Calculated results with some random noise added

monoclinic ZrO2, Si_Zr substitutional defect as a nearest neighbour of Si substituting for Zr by approximate HSE06 → defect-pair binding energy for Si_Zr(0) + Si_Zr(0) → Si_Zr–Si_Zr(0) 0.49 eV
Al2O3, F interstitial with charge +1, corundum by approximate r2SCAN (remark: At the highest saddle the closed shell isn't the lowest electronic state) → kinetic barrier to long-range diffusion (within the (0 0 1) plane) 2.52 eV
diamond cubic Si (Fd-3m), Ge on Si's site next to Sb on Si's site by approximate HSE06 → E_B (neutral) -0.75 eV
polar orthorhombic HfO2, Si-on-Hf substitution next to Y substituting for Hf by approximate HSE06 (remark: the host may rearrange around Si_Hf–Y_Hf(+1)) → ε(+1/0) − E_V 0.83 eV
MgO (Fm-3m), Pt migration by the interstitial mechanism, rock-salt, charge 0 by approximate r2SCAN → kinetic barrier to long-range diffusion (in all three dimensions) 1.24 eV
4H-SiC, O_C substitution paired with an O atom occupying a C site by approximate HSE06 → binding energy (positive if they attract) (O_C(0) + O_C(0) + e⁻ → O_C–O_C(-1)) 1.37 eV
crystalline InGaZnO4, with Ga and Zn ordered in rows, Ga_Zn-N_O complex by approximate HSE06 (remark: Ga_Zn–N_O(+4) may not be converged; N_O(+5) may not be converged) → equilibrium binding energy at the valence band's top -2.88 eV
β-Ga2O3, Sn on the Ga sublattice as a nearest neighbour of substitutional Zn on the Ga site by approximate HSE06 → transition level above valence band (+1/0) 0.15 eV
α-quartz SiO2 (P3221), F_O-S_O complex by approximate HSE06 (remark: the host may rearrange around F_O(0)) → neutral binding energy 0.58 eV
zinc-blende GaAs, complex of a C atom occupying an As site and an In atom occupying a Ga site by approximate HSE06 → charge-neutral pair binding energy 0.78 eV
wurtzite GaN, one In atom in place of a host Ga atom in the first coordination shell of the Ga monovacancy by approximate HSE06 (remark: In_Ga–v_Ga can rearrange into a lower defect) → complex binding energy with E_F at the conduction band's bottom -0.34 eV
Hf0.5Zr0.5O2 in hafnia's polar orthorhombic form, with Hf and Zr in alternate (001) planes, nearest-neighbor pair of La on the Zr site and C on the O site by approximate HSE06 (remark: the host may rearrange around C_O–La_Zr(+5); C_O–La_Zr(+5) may not be converged; the host may rearrange around C_O–La_Zr(+3)) → transition level above valence band (+5/+3) 2.66 eV
CdTe, Fe interstitial carrying total charge +2, zinc-blende, unpaired electrons: 4 by approximate r2SCAN (remark: The search reached its limit of time before it had tried every likely hop, so a lower path is likelier than usual) → migration barrier (in all three dimensions) 0.57 eV
alpha-SnO (P4/nmm), complex of one Ga atom in place of a host Sn atom and the H interstitial at nearest-neighbour separation by approximate HSE06 → defect-pair binding energy for Ga_Sn(-1) + H_i(+1) → Ga_Sn–H_i(0) 1.67 eV
rutile SnO2, vacancy on the O sublattice and the O monovacancy side by side by approximate HSE06 → binding energy evaluated at the conduction band's bottom 0.22 eV
3C-GaP, complex of Cd substituting for Ga and Te substituting for P by approximate HSE06 → energy released by the reaction Cd_Ga(-1) + Te_P(+1) → Cd_Ga–Te_P(0) 0.26 eV
bixbyite In2O3 (Ia-3), 1NN complex of the F_i defect with the Ge-on-In substitution by approximate HSE06 (remark: Ge_In–F_i can rearrange into a lower defect; F_i can rearrange into a lower defect) → binding energy associated with Ge_In(+1) + F_i(0) → Ge_In–F_i(+1) 0.18 eV
zinc-blende InP, nearest-neighbor pair of Cd on the In site and Be on the In site by approximate HSE06 → binding energy (positive if they attract) (Fermi level at mid-gap) 0.23 eV
zincite (ZnO), 1NN complex of substitutional Si on the Zn site with a single Ag atom replacing Zn by approximate HSE06 → binding energy evaluated at mid-gap 0.77 eV
ZrSiO4, B_int carrying total charge -1, zircon-type by approximate HSE06 → migration barrier (in all three dimensions) 1.35 eV
wurtzite AlN, Ga substituting for Al with a vacancy on the Al sublattice as its nearest neighbour by approximate HSE06 (remark: Ga_Al–v_Al can rearrange into a lower defect; v_Al can rearrange into a lower defect) → Fermi-level-dependent binding energy at mid-gap -0.11 eV